* Y-Ni-Cu compound Y2NiCu2 (C2/m, monoclinic): ML-r2SCAN, quasi-harmonic to first order mean linear thermal expansion at 300 K by r2SCAN 13 10⁻⁶/K
* Fe2Al5Ge3 (P1): ML-r2SCAN mean linear thermal expansion at 300 K 13 ppm/K